Rough figures, taken from calculations and perturbed at random

bixbyite O3Y2, migration of the F interstitial, q=-1
functional: approximate r2SCAN
migration barrier (in all three dimensions): 2.02 eV

TiO2 [I41/amd], Ru migration by the interstitial mechanism, anatase, charge +2
functional: approximate HSE06
migration barrier (in all three dimensions): 1.07 eV

ordered ferroelectric HfO4Zr, migration of the Ge interstitial, q=0
functional: approximate r2SCAN
migration barrier (along [0 0 1]): 1.44 eV

α-quartz O2Si, migration of the Pt interstitial, q=+2
functional: approximate r2SCAN
migration barrier (along [0 0 1]): 0.53 eV

diamond-cubic Si, Si-vacancy-assisted migration of Si-site As, q=0, unpaired electrons: 1
functional: approximate r2SCAN
migration barrier (in all three dimensions): 0.75 eV

SiGe [F-43m], Co migration by the interstitial mechanism, ordered zinc-blende, charge +1, unpaired electrons: 2
functional: approximate r2SCAN
migration barrier (in all three dimensions): 1 eV

BN [F-43m], Si migration by the interstitial mechanism, zinc-blende, charge 0
functional: approximate r2SCAN
remark: At the highest saddle the closed shell isn't the lowest electronic state
migration barrier (in all three dimensions): 5.7 eV

bulk 2H-MoS2, migration of the Ru interstitial, q=0
functional: approximate r2SCAN
remark: At the highest saddle the closed shell isn't the lowest electronic state; If the spin changes on the way, to 2 unpaired electrons, the barrier in r2SCAN could be as low as 0.87 eV; If the spin changes on the way, to 2 unpaired electrons, the barrier in HSE06 could be as low as 0.78 eV
migration barrier (within the (0 0 1) plane): 1.26 eV